Compound  Space group  System  Method  Remark  Result
1L MoSe2/a-Lu0.6Hf0.4O1.7 interface  -  -  ML-r2SCAN with hybrid band edges  a learned potential made the glass; this method failed a lab check  electron barrier 2.58 eV
Fm-3m NbC(100) on Fm-3m MnS(100)  -  -  ML-r2SCAN+rVV10 with HSE06 band edges  this method failed a lab check  electron barrier 1.54 eV
crystalline Re3Ti electrode on a-ZrO2  -  -  ML-DFT (r2SCAN)  a learned potential made the glass; this method failed a lab check  effective work function 4.01 eV
SiGe3/a-Y0.9Si0.1O1.55 interface  -  -  ML-r2SCAN with hybrid band edges  a learned potential made the glass; this method failed a lab check  electron barrier 2.41 eV
La0.5Y0.5InO3/LaScO3 on Ba0.5Pb0.5HfO3(001)  -  -  an ML model of a dielectric-dependent hybrid + spin-orbit coupling  this method failed a lab check  electron barrier from the first layer into the second 1.27 eV
orthorhombic LaMg2Al10  Fmmm  -  ML-DFT (r2SCAN)  -  plasma frequency 6.10 eV
perovskite TbCrO3  -  T/K = 300  ML-r2SCAN+U  -  isotopically pure lattice thermal conductivity 9.6 W/(m K)
orthorhombic Mg3Zn2Ga2(121) surface  Immm  -  ML-RPBE  -  adsorption energy of N by RPBE 0.01 eV
orthorhombic PbZrO3  Pbam  -  ML-hybrid DFT (HSE06)  without LO-TO splitting  top optical phonon 798 cm⁻¹
crystalline LuAlN2 electrode on a-HfSiO4  -  -  ML-DFT (r2SCAN)  a learned potential made the glass; this method failed a lab check  effective work function 4.00 eV
Hf0.58Si0.42OxNy glass (N/(N+O) = 0.6)  -  -  ML-r2SCAN+rVV10  a learned potential made the glass  density 7.34 g/cm³
Ba2ZnSb2PF13  P4/nmm  K on Ba's site  ML-r2SCAN with HSE06 band edges  further charges may be stable  transition level above valence band (0/-1) 1.28 eV
orthorhombic Pt3Rh3Se8  C222_1  -  ML-DFT (r2SCAN)  -  plasma frequency 2.06 eV
monoclinic Zn2(N3)N  P2_1/c  -  ML-DFT (r2SCAN)  -  electronic permittivity by r2SCAN 4.72
orthorhombic TmNiP  Pnma  -  ML-r2SCAN+rVV10  -  bulk modulus 145 GPa
tetragonal Sn5Ta4Se  I4/mmm  -  ML-r2SCAN+rVV10  -  shear modulus 58 GPa